Predictions of a model fitted to DFT for materials that may not exist (not simulated directly)

| formula | space group | case | functional | result |
|---|---|---|---|---|
| ZnSn2Bi | R3m | Bi and Zn on each other's sites, charge: 0 | ML-r²SCAN+rVV10 | antisite pair formation energy (nearby sites) 0.8 eV |
| Nb10Ga3Sn3 | Fmm2, #42 | - | ML-r2SCAN meta-GGA | plasma energy ħω_p 2.6 eV |